Zn2Ca6SO9 [I-4] was studied in ML-HSE, where its predicted band-gap energy equals 3.19 eV.
Within ML-r2SCAN+rVV10 with HSE06 band edges, Mg on Ga's site in CuGaTe2 [I-42d] (remark: further charges may be stable) is found to have a (0/1-) thermodynamic transition level above the valence band edge of 0.02 eV.
Neutral V_Te in BiYTe3 [R3m] (at the Te-rich extreme) was studied in ML-r2SCAN+D4, where its E_f equals 2.14 eV.
Al_Zn in Zn2GeSiP4 [I-4] was studied in ML-HSE (remark: further charges may be stable), where its (1+/0) thermodynamic transition level above the valence band edge equals 1.86 eV.
a-Sn0.6La0.4O1.5/4H-SiC was studied in ML-r2SCAN with hybrid band edges (remark: a learned potential made the glass; this method failed a lab check), where its conduction-band offset ΔE_c (Sn0.6La0.4O1.5 relative to 4H-SiC) equals -1.23 eV.
Within ML-r²SCAN, a (100) slab of BiInN2 [Pna21] (from the bulk band edges) is found to have a VBM depth below vacuum of 4.64 eV.
non-crystalline Si72C28 (mass density 2.153 g cm⁻³) was studied in ML-r2SCAN+rVV10 (remark: a learned potential made the glass), where its formation energy per atom equals 0.36 eV/atom.
A (001) slab of TcTaZr2Hf5N10 [P2/m] was studied in ML-RPBE, where its RPBE-calculated adsorption energy E_ads for CO equals -1.37 eV.
A dilute Ru impurity in body-centered cubic vanadium was studied in ML-r²SCAN, where its solution energy relative to the elemental solute equals -1.29 eV.
BaO10 [P4/mcc] was studied in ML-r2SCAN+rVV10, where its hole effective mass equals 3.5 m_e.
Within ML-r²SCAN, a (211) slab of NiV2B2 [P4/mbm] is found to have a WF of 4.57 eV.
Ag2CaSc5 [Immm] was studied in ML-r²SCAN, where its ΔH_f equals -0.07 eV/atom.